# Approximate values from a learned model for materials that may not exist

PrO(NO3) (space group P-62c, No. 190) | ML-HSE06 (remark: 4f levels left out) | estimated E_g: 3.56 eV
CuGa3O6 (space group P-1, No. 2) | ML-GW (G0W0 from r2SCAN) | estimated E_g: 2.33 eV
ScTiO3 (space group R-3, No. 148) | ML-HSE06 | estimated E_g: 2.14 eV
Be4TeS3 (space group I-42m) | ML-HSE06 | estimated E_g: 3.29 eV